A fitted model's guesses for possibly hypothetical materials (not simulated directly)

With ML-r²SCAN+rVV10, we obtain for one sulfur and one selenium atom with their lattice sites swapped in Ga8Se9S3 (P-1, triclinic) (charge: 0) a formation energy of a close antisite pair of -0.07 eV.
Calculations on La and Ga on each other's sites in SrLa2Ga4 (Im-3m) (charge: 0) with ML-DFT-r2SCAN yield a formation energy of a close antisite pair of 2.33 eV.